ML-r2SCAN predicts that Li4Sr3Ge2N6(20-1) surface (space group C2/m, monoclinic) (from the bulk band edges) has an ionization energy of 2.89 eV.
an ML model of a dielectric-dependent hybrid + spin-orbit coupling gives KTaO3/AgTa0.5Nb0.5O3 on PbHf0.25Sn0.75O3(001) (remark: this method failed a lab check) a valence band step from the second layer to the first layer of -0.55 eV.